Estimates, from a fitted model

# ML-estimated nanoindentation hardness [GPa]; ML-estimated Hill shear modulus [GPa]; ML-estimated highest phonon frequency ω_max [cm-1]
TiGeO₄ is 11.1, 97, 859
Au₀.₈₅Li₀.₁₅SbTe is 2.35, 22.1, 212
Tm₂BIr₂Pd₄ is 6.2, 69, 473
B₅Ni₂ is 19.8, 128, 995
Pnma NaHfTlAg3 is 2.11, 24.5, 200
InCoO is 7.2, 59, 446
Pr₄Sn₅O₁₅ is 11.4, 88, 699
In₀.₉Pd₀.₁ is 0.96, 12.7, 139
CuNi₁₀Ge₉ (Pm-3m, no. 221) is 5.5, 57, 297
Ta₀.₈₅Bi₀.₁₅O₀.₉₃ is 12.1, 88, 630
Zr₀.₉₅Cd₀.₀₅Se₂ is 1.73, 22.8, 253
SrSnN₂ is 8.7, 79, 600
Nb₄.₁₃Ir₈.₈₇ is 8.9, 170, 234
FeY2Br8 is 1.02, 8.8, 240
NbSn₃ is 2.83, 42.2, 217
Si₁.₁Pd₀.₉₉Pt₀.₀₁ is 5.1, 65, 385
LiNbS₃ is 2.16, 23.6, 446
Pbam ScLuZn4 is 3.84, 47.7, 237
SrNdAgS₃ (Pnma, no. 62) is 2.29, 30.2, 270
Ta2B2S is 15.3, 133, 757
Sr₃N₂ (strontium nitride) is 3.45, 27.1, 426
CeCo₂Cl₂ (I4/mmm, no. 139) is 2.74, 26.6, 314
YIn₁₂ (I4/mmm, no. 139) is 1.02, 13.4, 147
LiRh₃B is 6.2, 68, 617
AsF₃ (arsenic trifluoride) is 0.87, 7.0, 686
Er₇Hf₆Al₁₆ is 4.33, 61, 339
F (fluorine) is 0.52, 3.52, 1108
CsCdI₃ (cesium cadmium triiodide) is 0.57, 6.6, 154
Ge₁₀Ta₃ is 7.0, 102, 249
I4/mcm Sc1.9Co0.1Si is 7.9, 60, 357
B₄Mo₃ is 23.5, 213, 770
Al3CuSb2F21 is 3.72, 23.4, 805